Within ML-r2SCAN with hybrid band edges, the amorphous ErNbO₄–AlGaAs₂ interface (remark: a learned potential made the glass; this method failed a lab check; 4f levels left out) is found to have a conduction band discontinuity ΔE_c (positive if higher in the insulator) of 0.34 eV.

the amorphous MgO₀.₈₆N₀.₁–Si interface was studied in ML-r2SCAN with hybrid band edges (remark: a learned potential made the glass; this method failed a lab check), where its conduction band discontinuity ΔE_c (positive if higher in the insulator) equals 0.84 eV.

the amorphous Si₀.₈La₀.₂O₁.₃₈N₀.₃₅–4H-SiC interface was studied in ML-r2SCAN with hybrid band edges (remark: a learned potential made the glass; this method failed a lab check), where its conduction band discontinuity ΔE_c (positive if higher in the insulator) equals 2.25 eV.

amorphous Al0.9Be0.1O1.05P0.26 on GaN was studied in ML-r2SCAN with hybrid band edges (remark: a learned potential made the glass; this method failed a lab check), where its conduction band discontinuity ΔE_c (positive if higher in the insulator) equals 2.46 eV.